Q: What does ML-r²SCAN+rVV10 with HSE06 band edges give for the Au(001)–TiO2-terminated SrTiO3(001) (cubic perovskite structure) interface?
A: The electron barrier height is 0.68 eV.

Task: estimate the ML-r²SCAN+rVV10 with HSE06 band edges result for the TiAl(101)–YAlO3(100) (orthorhombic perovskite structure) interface.
Answer: electron barrier height 2.71 eV

Q: What does ML-r²SCAN+rVV10 with HSE06 band edges give for the Rh(111)–Zr-terminated CaZrO3(010) (orthorhombic perovskite structure) interface?
A: The electron barrier height is 2.71 eV.

Task: estimate the ML-r²SCAN+rVV10 with HSE06 band edges result for the Pd(111)–Sr-terminated SrSnO3(010) (orthorhombic perovskite structure) interface.
Answer: electron barrier height 1.10 eV

Q: What does ML-r²SCAN+rVV10 with HSE06 band edges give for the Ir(111)–LaInO3(001) (orthorhombic perovskite structure) interface?
A: The electron barrier height is 1.94 eV.

Q: What does ML-r²SCAN+rVV10 with HSE06 band edges give for Cr(110) on BaSO4(001) (baryte structure)?
A: The electron barrier height is 3.25 eV.

Task: estimate the ML-r²SCAN+rVV10 with HSE06 band edges result for the Tl(0001)–SnO2(110) (rutile structure) interface.
Answer: electron barrier height -0.47 eV

Task: estimate the ML-r²SCAN+rVV10 with HSE06 band edges result for the Ga(010)–BiOCl(001) (matlockite structure) interface.
Answer: electron barrier height 0.15 eV

Q: What does ML-r²SCAN+rVV10 with HSE06 band edges give for the CuAu(101)–Ga2O3(010) (β-gallia structure) interface?
A: The electron barrier height is 1.52 eV.

Q: What does ML-r²SCAN+rVV10 with HSE06 band edges give for the Nb(110)–Sc2Si2O7(111) (thortveitite structure) interface?
A: The electron barrier height is 1.79 eV.

Task: estimate the ML-r²SCAN+rVV10 with HSE06 band edges result for the Sb(0001)–B2O3(01−11) (trigonal boria structure) interface.
Answer: electron barrier height 3.17 eV

Q: What does ML-r²SCAN+rVV10 with HSE06 band edges give for the Ag(001)–CuAlO2(01−12) (delafossite structure) interface?
A: The electron barrier height is 1.45 eV.

Task: estimate the ML-r²SCAN+rVV10 with HSE06 band edges result for the Mg(0001)–MgAl2O4(001) (spinel structure) interface.
Answer: electron barrier height 2.34 eV

Q: What does ML-r²SCAN+rVV10 with HSE06 band edges give for Zr(0001) on BaSO4(001) (baryte structure)?
A: The electron barrier height is 2.69 eV.

Q: What does ML-r²SCAN+rVV10 with HSE06 band edges give for the Rh(001)–WO3(001) (monoclinic tungsten trioxide structure) interface?
A: The electron barrier height is 0.27 eV.

Q: What does ML-r²SCAN+rVV10 with HSE06 band edges give for the Be(0001)–SrMoO4(001) (scheelite structure) interface?
A: The electron barrier height is 1.01 eV.